Formula  Functional  Electron Schottky barrier [eV]
Pb(111) on Zr-ended CaZrO3(010) (orthorhombic perovskite structure)  ML-r²SCAN+rVV10 with HSE06 band edges  2.15
YOF(0001) (rhombohedral oxyfluoride structure)–Cu(111) interface  ML-r²SCAN+rVV10 with HSE06 band edges  3.34
BeAl2O4(100) (olivine structure)–Ag(111) interface  ML-r²SCAN+rVV10 with HSE06 band edges  5.42
MgF2(100) (rutile structure)–Au(111) interface  ML-r²SCAN+rVV10 with HSE06 band edges  3.25